These calculated values have been blurred a little, so none is exact

Compound; Space group; System; Functional; Remark; Result
Si-I; -; one Cu atom in an interstitial position as a nearest neighbour of Zn occupying one Si site; approximate HSE06; -; +1/0 charge-state transition energy above the VBM 0.32 eV
monoclinic HfO2; P21/c; Ba on the Hf sublattice and H at an interstitial site on neighbouring sites; approximate HSE06; -; -1/-3 thermodynamic level (from VBM) 4.87 eV
sapphire (Al2O3); -; complex of a Ga atom occupying an Al site and substitutional Mg on the Al sublattice; approximate HSE06; -; E(+1/0) − E_VBM 0.4 eV
β-Si3N4; -; Hf on Si's site next to Mg on Si's site; approximate HSE06; -; 0/-1 level relative to the VBM 1.14 eV
alpha-SnO; -; F in place of one O atom next to a vacancy on the O site; approximate HSE06; -; transition level for +3/+1 relative to the VBM 0.08 eV
2H-AlN; -; substitutional Zn on the Al site directly beside substitutional O on the N site; approximate HSE06; at or just beyond a band edge in HSE06; thermodynamic charge transition level (0/-2) from the valence band 5.56 eV
β-Ga2O3; -; Cl_O substitution next to a Li atom occupying a Ga site; approximate HSE06; -; energy of the 0/-1 transition above the valence band top 1.2 eV
germanium; -; substitutional Al on the Ge site and S at a site normally held by Ge side by side; approximate HSE06; -; transition level above valence band (+1/0) 0.25 eV
4H-SiC; -; nearest-neighbor pair of substitutional C on the Si sublattice and C at a Si site; approximate HSE06; -; ε(+1/0) − E_V -0.34 eV
quartz (SiO2); P3221; S_O-Zr_Si pair; approximate HSE06; the host may rearrange around S_O–Zr_Si(+2); ε(+2/+1) − E_V 1.68 eV
diamond; -; Be_C-Ge_C pair; approximate HSE06; -; transition level above valence band (0/-1) 3.13 eV
HfZrO4; Pc; Al on Zr's site next to Si on Hf's site, an ordered alloy; approximate HSE06; "the host may rearrange around Al_Zr–Si_Hf(+1); the host may rearrange around Al_Zr–Si_Hf(+2)"; location of ε(+2/+1) above the valence band edge 0.79 eV